Learned estimates of DFT results

Task: estimate the ML-r2SCAN+rVV10 result for tetragonal NaCsSe (P4/nmm).
Answer: vibrational free energy at 600 K -235 meV/atom

Q: What does ML-r²SCAN give for monoclinic In4CdCa7Sb4S24 (P21/c) (temp. 300 K)?
A: The frequency at which the normalised accumulated lattice thermal conductivity reaches 90% is 114 cm^-1.

Task: estimate the ML-r²SCAN result for monoclinic Ba2S2O7 (C2/m).
Answer: αh 11.5

Q: What does ML-r²SCAN give for orthorhombic ZnGeO2 (P212121) (temp. 300 K)?
A: The frequency at which the normalised accumulated lattice thermal conductivity reaches 50% is 36.5 cm^-1.

Task: estimate the ML-r²SCAN result for orthorhombic Si2Rh5Ir (Amm2).
Answer: elastic anisotropy index Aᵁ 0.225

Q: What does ML-r2SCAN with HSE06's shift give for amorphous Al0.53Ca0.3Si0.17O1.435 (remark: a learned potential made the glass; this method failed a lab check)?
A: The real part of the refractive index at 633 nm is 1.648.

Q: What does ML-r²SCAN give for monoclinic Bi2Al2Ca2H2O9 (P21) (temp. 300 K)?
A: The frequency at which the normalised accumulated lattice thermal conductivity reaches 50% is 40.3 cm^-1.

Q: What does ML-r2SCAN and HSE06 give for tetragonal TiCdAg2S4 (I-42m)?
A: The max. energy harvesting FoM is 1.65 GPa.